Machine-learning estimates, not calculations

Calculations on R32 Ni3Se2(10-11) on P63/mmc PtSn(10-11) with ML-estimated r²SCAN+rVV10 yield a work of separation of 1.6 J/m².
With ML-estimated r²SCAN+rVV10, we obtain for P4/nmm InBi(001) on Fm-3m Tl2PtCl6(111) (remark: this method failed a lab check: work of separation) a work of separation of 0.31 J/m².
Calculations on Fm-3m VN(100) on P4/mmm TiAl(110) with ML-estimated r²SCAN+rVV10 yield a work of separation of 3.14 J/m².
Calculations on Pm-3m TlCl(110) on P-1 HfZrO4(001) [baddeleyite (001)] with ML-estimated r²SCAN+rVV10 yield a work of separation of 0.66 J/m².
Calculations on the La2O3(0001)–Ba(110) interface with ML-estimated r²SCAN+rVV10 (remark: this method failed a lab check: a work of adhesion's change between two substrates) yield a work of separation of 0.77 J/m².
With ML-estimated r²SCAN+rVV10, we obtain for Pnma Sb2Se3(100) on I4/mcm BaTe2(112) a work of separation of 0.35 J/m².
Calculations on I-42d CuBS2(101) on P63mc AlN(11-20) with ML-estimated r²SCAN+rVV10 yield a work of separation of 1.19 J/m².
With ML-estimated r²SCAN+rVV10, we obtain for P63/mmc ScTe(10-10) on I4/mmm Ba2ZnN2(101) (remark: this method failed a lab check: work of separation) a work of separation of 0.4 J/m².
With ML-estimated r²SCAN+rVV10, we obtain for the Y2Si2O7(111)–Zr(0001) interface (remark: this method failed a lab check: a work of adhesion's change between two substrates) a work of separation of 1.7 J/m².
With ML-estimated r²SCAN+rVV10, we obtain for Pm-3m SrTl(111) on P4/nmm SrHCl(001) (remark: this method failed a lab check: work of separation) a work of separation of 0.29 J/m².
With ML-estimated r²SCAN+rVV10, we obtain for R-3m PtCoO2(11-20) on I-42m Zr3GeO8(101) (remark: this method failed a lab check: work of separation) a work of separation of 2.28 J/m².
With ML-estimated r²SCAN+rVV10, we obtain for P21/m TaSe3(10-2) on Fm-3m Co(100) a work of separation of 2.08 J/m².